non-crystalline Ga0.08Ge0.07As0.2Se0.14S0.51 | ML-r²SCAN+D3 (remark: a learned potential made the glass) | ΔE_form -0.20 eV per atom